AlNi5Ge5SbPt2 (P4/mmm, No. 123)
functional: ML-DFT-r2SCAN
universal elastic anisotropy index: 0.80

ordered Ba0.5Ca0.5AuAl (P-3m1, No. 164)
functional: ML-DFT-r2SCAN
universal elastic anisotropy index: 0.91